Estimated by a model fitted to DFT

- P-3m1 HfS2(0001) on P63/mmc YSF(0001): ML-estimated r²SCAN+rVV10 work of interfacial separation 0.23 J m-2
- cubic Ir (110) with a cubic Cu3Au (110) overlayer: ML-estimated r²SCAN+rVV10 work of interfacial separation 5.09 J m-2
- hexagonal NbN (10-12) with a FeSi-type PdGa (110) overlayer: ML-estimated r²SCAN+rVV10 work of interfacial separation 3.32 J m-2
- orthorhombic TiGe2 (010) with a B2 TbZn (110) overlayer: ML-estimated r²SCAN+rVV10 work of interfacial separation 2.29 J m-2
- P63/mmc Zr(10-10) on P63/mmc Ti(0001): ML-estimated r²SCAN+rVV10 work of interfacial separation 3.85 J m-2
- Ca (001) coating on ThO2 (110): ML-estimated r²SCAN+rVV10 (remark: this method failed a lab check: a work of adhesion's change between two substrates) work of separation (WoS) 0.83 J m-2
- R-3c Ni3C(01-12) on C2/m TaAs2(20-1): ML-estimated r²SCAN+rVV10 work of interfacial separation 3.23 J m-2
- Pm-3m TmAu(110) on Fm-3m ScSe(100): ML-estimated r²SCAN+rVV10 work of interfacial separation 1.32 J m-2